| Formula | Symmetry | Functional | S-wave velocity VS [km s⁻¹] |
|---|---|---|---|
| Mn2ZnFeRu8 | P-62m, No. 189 | ML-r²SCAN | 3.17 |